Estimates from a network trained on simulations for real and hypothetical materials.

ML-r2SCAN+rVV10 predicts that C2/m NbAs2(10-1) on Fm-3m LaTe(100) (remark: this method failed a lab check) has a work of separation W_sep of 1.44 J/m2. ML-RPBE gives the (100) Ga2SnTe surface (P4_2/n) a DFT-RPBE CO adsorption energy of -0.06 eV. ML-DFT-r2SCAN predicts that a crystalline TiSrN2 gate electrode on amorphous HfO2 (remark: a learned potential made the glass; this method failed a lab check) has an effective metal work function of 3.73 eV. ML-r2SCAN+rVV10 with HSE06 band edges gives D019 Ti3Al(0001) on top of tetragonal AlInAs2(100) [zincblende (110)] (remark: this method failed a lab check) a Φ_Bn of 0.34 eV. ML-DD-RSH-CAM predicts that Se-site I (I_Se) in In3AsSe3 (Cm) (remark: further charges may be stable) has a (+/0) CTL above the VBM of 1.15 eV. ML-DFT-r2SCAN predicts that the (320) surface of MgCdS2 (Pna21) has a surface formation energy of 0.54 J/m2. an ML model of a dielectric-dependent hybrid+SOC gives Sr0.5Ba0.5HfO3/KNb0.5Ta0.5O3, pseudomorphic on Ba0.5Pb0.5Sn0.5Ti0.5O3(001) (remark: this method failed a lab check) a CBM of the second layer relative to the first layer of -2.41 eV. ML-DFT-r2SCAN predicts that Y0.56Ta0.44O1.94 glass (remark: a learned potential made the glass) has a formation energy of -3.30 eV/atom. ML-DFT-r2SCAN predicts that the (011) Ba2CuIrSi2 surface (Fmmm) has an E_vac − E_F of 2.60 eV. ML-DFT-HSE06 predicts that RbAgSO4 (P31c) has an ion-clamped dielectric constant of 2.44. ML-r2SCAN+rVV10 gives C16H11NO2 (P-1) an electron effective mass of 6.3 mₑ. ML-DFT-r2SCAN gives the neutral S vacancy (V_S) in Pr2HfS5 (Pnma) (S-rich) a ΔE_f of 3.56 eV. ML-r2SCAN+U gives Ce4O4I3Br (P4mm) an average linear thermal expansion coefficient at 300 K of 15.7 ppm/°C. ML-r2SCAN, quasi-harmonic to first order predicts that PF3·2HF (P1) has a r²SCAN orientation-averaged coefficient of linear thermal expansion at 300 K of 31.8 ppm/°C. ML-HSE06+SOC gives InAs/In0.5625Al0.375Ga0.0625As, pseudomorphic on InP(001) (remark: this method failed a lab check) a CBM of the second layer relative to the first layer of 0.53 eV. ML-HSE06+SOC gives Ga0.3125In0.6875P/Mg0.75Zn0.25S, pseudomorphic on AlP0.6875Sb0.3125(001) (remark: this method failed a lab check) a CBM of the second layer relative to the first layer of 0.57 eV. ML-DFT-HSE06 predicts that the (2-1-13) SiAsTe3 surface (R-3) (from the bulk band edges) has an ionization potential of 5.10 eV. ML-r2SCAN+rVV10 with HSE06 band edges gives W-site Nb (Nb_W) in RbCu2WS4 (Ama2) (remark: further charges may be stable) an acceptor ionization energy (0/-) of 0.56 eV. ML-r2SCAN+rVV10 with HSE06 band edges gives Fm-3m LiF(100) on P42/nmc HfO2(001) a VBM of the film relative to the substrate of -1.75 eV. ML-DFT-r2SCAN predicts that the (001) K4MgP14 surface (P-1) (from the bulk band edges) has an ionization potential of 4.29 eV. ML-r2SCAN with HSE06 band edges gives PdTe2 on AlP(001) (remark: this method failed a lab check) a Φ_Bn of 0.80 eV. ML-r2SCAN+rVV10 with HSE06 band edges gives the interface between Na(110) and rutile-structured ZnF2(110) a Φ_Bn of 0.37 eV. ML-r2SCAN+rVV10 predicts that Ge16H20Co3N14O12 (P-1) has an effective mass of a hole (m*_h) of 12.6 mₑ. ML-HSE06+SOC predicts that MgSe0.0625S0.9375/In0.9375Ga0.0625As0.4375P0.5625, pseudomorphic on InP(001) (remark: this method failed a lab check) has a VBM of the first layer relative to the second layer of -1.92 eV.